| Compound | Space group | System | Theory | Migration barrier [eV] |
|---|---|---|---|---|
| BiO$_{8}$Pr$_{2}$V | I$\bar{4}$m2 | Pr$_{i}$ diffusion, ion charge: 3, path: the easiest | ML-HSE06 on a learned potential's paths | 0.7 |
| Nb$_{6}$O$_{11}$Sr$_{3}$ | P$\bar{3}$m1 | Nb$_{i}$ diffusion, ion charge: 1, path: the easiest | ML-HSE06 on a learned potential's paths | 1.3 |